compound	symmetry	system	functional	median relaxation time τ of the heat carriers [ps]
Cu2CoSnTe4	I-42m	at 300 K	ML-r2SCAN	64
Ag2ZnGeTe4	I-4	at 300 K	ML-r2SCAN+rVV10	22.9
tetragonal SnGd2O4Te	I-4	at 300 kelvin	ML-r2SCAN	8.6
rhombohedral YScGa2Se6	R-3	at 300 kelvin	ML-r2SCAN	19.1
tetragonal TaHoBa2O6	I4/m	at 300 kelvin	ML-r2SCAN	1.19
monoclinic Ga2AlNa3O6	C2/c	at 300 kelvin	ML-r2SCAN	7.0
ScWN3	P21/m	at 300 K	ML-r2SCAN	19.5
Ca4B6O12Se	I-43m	at 300 K	ML-r2SCAN	2.21
cubic La2BaSe4	Fd-3m	at 300 kelvin	ML-r2SCAN+rVV10	14.2
Zr2(PO4)2(SeO4)	Cc	at 300 K	ML-r2SCAN	1.12
tetragonal In2Zn2LiNaTe6	P-4m2	at 300 kelvin	ML-r2SCAN+rVV10	25.9
NaAlO2	Immm	at 300 K	ML-r2SCAN	4.2
monoclinic ordered Mg0.125Zn0.875O	Cm	at 300 kelvin	ML-r2SCAN	51
triclinic BeCaLi4S2O10	P-1	at 300 kelvin	ML-r2SCAN	5.0
monoclinic Zn2BeSi3As6	C2	at 300 kelvin	ML-r2SCAN	114
monoclinic BiCl2Br	C2/m	at 300 kelvin	ML-r2SCAN+rVV10	5.5
CrAsS4	P6122	at 300 K	ML-r2SCAN+rVV10	11.5
rhombohedral Cd5Ca5Te5S2O3	R3m	at 300 kelvin	ML-r2SCAN+rVV10	8.4
BaSr2TiMn2O9	R-3m	at 300 K	ML-r2SCAN+U	3.59
Tl6Pb2Se6S7	P21	at 300 K	ML-r2SCAN+rVV10	6.4
triclinic KHSeO3	P-1	at 300 kelvin	ML-r2SCAN	3.37
cubic Ba2BSbO6	Fm-3m	at 300 kelvin	ML-r2SCAN	7.5
trigonal Ba2H3Br	P-3m1	at 300 kelvin	ML-r2SCAN+rVV10	7.0
Sr3ScMnCrO8	Amm2	at 300 K	ML-r2SCAN+U	9.0
hexagonal Cs2C4O9	P63/m	at 300 kelvin	ML-r2SCAN	3.95
monoclinic LaVP2O8	C2	at 300 kelvin	ML-r2SCAN+U	3.73
CdRh2O4	Fd-3m	at 300 K	ML-r2SCAN	31.7
cubic Al2Co3Si3O12	Ia-3d	at 300 kelvin	ML-r2SCAN+U	0.78
triclinic CuFe2P2O10H2	P-1	at 300 kelvin	ML-r2SCAN+U	7.6
orthorhombic HgPrCsSe3	Cmcm	at 300 kelvin	ML-r2SCAN+rVV10	8.5
monoclinic FeY4OSe6	Cm	at 300 kelvin	ML-r2SCAN	3.01
Al2SbAs	P-4m2	at 300 K	ML-r2SCAN+rVV10	110